Formula	Space group	Method	Result
C17H13BrSe4O2S	P-1, #2	ML-r²SCAN+rVV10 shifted to the HSE06 gap	birefringence at 589 nm 0.58
Ba2Th15Cd3As13	C2/m	ML-r²SCAN+rVV10	widest phonon gap 11 cm-1
CF5Rb	C2, #5	ML-r²SCAN	predicted least direct gap 7.85 eV
Mg3Pt3Zn	R-3, #148	ML-r²SCAN	resistivity times mean free path 15.7 ×10⁻¹⁶ Ω m²